# Machine-learning estimates for real and hypothetical materials (not first-principles results)

bilayer Sb2SeS2 by ML-r²SCAN+rVV10 (remark: this method failed a lab check) => work of separation 0.287 J/m²
amorphous Ta₀.₅₉Lu₀.₄₁O₂.₀₉ by ML-r²SCAN+rVV10 (remark: a learned potential made the glass) => formation energy -3.34 eV/atom
As₄MgO₂₀V₄ [P1̄, #2] by ML-r²SCAN+U => hole mass 12.3 m_e
Cl₂O₅ [P2₁/c, #14] by ML-DFT-HSE06 => electronic permittivity 2.68
PdTiS₄ homobilayer by ML-r²SCAN+rVV10 (remark: this method failed a lab check) => work of separation 0.343 J/m²
amorphous Ge₀.₂₁Te₀.₃₅Se₀.₁₁S₀.₃₃ by an ML model of a learned potential => density 4.05 g/cm³
Y2TaO5 [Cm], Y migration by the vacancy mechanism, charge: 2, path: the easiest by ML-HSE06 on a learned potential's paths => migration barrier 2.26 eV
(0 1 2) Ba₃Bi₄Se₁₂SnSr surface [P1̄, #2], from the bulk band edges by ML-DFT-HSE06 => ionization potential 5.34 eV